Values estimated by a neural network for materials that may not exist (not calculations):

ML-r2SCAN with HSE06 band edges gives the TiRe/GaN(0001̄) interface (remark: this method failed a lab check) a Schottky barrier Φn of 0.89 eV.

ML-r2SCAN with HSE06 band edges gives the ErPt₃/Si(110) interface (remark: this method failed a lab check; 4f levels left out) a Schottky barrier Φn of 0.64 eV.

ML-r2SCAN with HSE06 band edges predicts that the Ni₂B/Ga₂AsP(110) interface (remark: this method failed a lab check) has a Schottky barrier Φn of 1.00 eV.

ML-r2SCAN with HSE06 band edges gives ZrGa2 on α-Ga2O3(11-20) (remark: this method failed a lab check) a Schottky barrier Φn of 0.34 eV.

ML-r2SCAN with HSE06 band edges predicts that the TiN/c-BN(001) interface (remark: this method failed a lab check) has a Schottky barrier Φn of 3.08 eV.

ML-r2SCAN with HSE06 band edges predicts that the YRh₂/Ge(111) interface (remark: this method failed a lab check) has a Schottky barrier Φn of 0.47 eV.

ML-r2SCAN with HSE06 band edges predicts that the V₂Ga₅/N-terminated diamond(111) interface (remark: this method failed a lab check) has a Schottky barrier Φn of 1.01 eV.

ML-r2SCAN with HSE06 band edges gives the YCu₂/Si(111) interface, with Ba segregation (remark: this method failed a lab check) a Schottky barrier Φn of 0.40 eV.

ML-r2SCAN with HSE06 band edges predicts that the ZrGe₂/Ge(111) interface (remark: this method failed a lab check) has a Schottky barrier Φn of 0.53 eV.

ML-r2SCAN with HSE06 band edges gives the Nb₂Se₃/Ge(110) interface (remark: this method failed a lab check) a Schottky barrier Φn of 0.54 eV.

ML-r2SCAN with HSE06 band edges predicts that the Ta₂Se/diamond(100) interface (remark: this method failed a lab check) has a Schottky barrier Φn of 3.99 eV.

ML-r2SCAN with HSE06 band edges gives the LaOs₂/InP(110) interface (remark: this method failed a lab check) a Schottky barrier Φn of 0.16 eV.

ML-r2SCAN with HSE06 band edges gives the Hf₂Si/InAs(110) interface (remark: this method failed a lab check) a Schottky barrier Φn of -0.47 eV.

ML-r2SCAN with HSE06 band edges predicts that the Hf₂Au/ZnO(0001̄) interface (remark: this method failed a lab check) has a Schottky barrier Φn of -0.11 eV.

ML-r2SCAN with HSE06 band edges gives the LaRh₂/β-Ga₂O₃(001) interface (remark: this method failed a lab check) a Schottky barrier Φn of 0.15 eV.

ML-r2SCAN with HSE06 band edges predicts that ScSi on Ga2AsP(110) (remark: this method failed a lab check) has a Schottky barrier Φn of 0.92 eV.

ML-r2SCAN with HSE06 band edges predicts that the TiC/AlGaN₂(0001) interface (remark: this method failed a lab check) has a Schottky barrier Φn of 2.09 eV.

ML-r2SCAN with HSE06 band edges gives RhO2 on H-terminated diamond(001) (remark: this method failed a lab check) a Schottky barrier Φn of 4.91 eV.

ML-r2SCAN with HSE06 band edges gives the YIr/Si(110) interface, with S segregation (remark: this method failed a lab check) a Schottky barrier Φn of 0.40 eV.

ML-r2SCAN with HSE06 band edges predicts that the ZrOs/SiGe(110) interface (remark: this method failed a lab check) has a Schottky barrier Φn of 0.50 eV.

ML-r2SCAN with HSE06 band edges predicts that the Zr₃In/GaN(0001) interface (remark: this method failed a lab check) has a Schottky barrier Φn of 0.91 eV.

ML-r2SCAN with HSE06 band edges gives YRh2 on AlGaN2(10-10) (remark: this method failed a lab check) a Schottky barrier Φn of 2.34 eV.

ML-r2SCAN with HSE06 band edges predicts that the Pd/AlGaN₂(0001̄) interface (remark: this method failed a lab check) has a Schottky barrier Φn of 2.43 eV.

ML-r2SCAN with HSE06 band edges gives La2Sn5 on AlGaSb2(001) (remark: this method failed a lab check) a Schottky barrier Φn of 0.23 eV.

ML-r2SCAN with HSE06 band edges gives NbB2 on 6H-SiC(0001) (remark: this method failed a lab check) a Schottky barrier Φn of 0.12 eV.

ML-r2SCAN with HSE06 band edges gives the W₂B/ZnO(0001) interface (remark: this method failed a lab check) a Schottky barrier Φn of -0.57 eV.

ML-r2SCAN with HSE06 band edges gives the LaGa₂/diamond(111) interface (remark: this method failed a lab check) a Schottky barrier Φn of 3.95 eV.

ML-r2SCAN with HSE06 band edges predicts that the Hf₂Cu/3C-SiC(110) interface (remark: this method failed a lab check) has a Schottky barrier Φn of 0.38 eV.

ML-r2SCAN with HSE06 band edges gives HfNi2Ga on AlN(10-10) (remark: this method failed a lab check) a Schottky barrier Φn of 2.64 eV.

ML-r2SCAN with HSE06 band edges predicts that the HfSn/InAlAs₂(110) interface (remark: this method failed a lab check) has a Schottky barrier Φn of 0.39 eV.

ML-r2SCAN with HSE06 band edges gives the MoB/6H-SiC(0001) interface (remark: this method failed a lab check) a Schottky barrier Φn of 0.97 eV.

ML-r2SCAN with HSE06 band edges predicts that the Rh₂Si/ZnO(0001̄) interface (remark: this method failed a lab check) has a Schottky barrier Φn of 0.10 eV.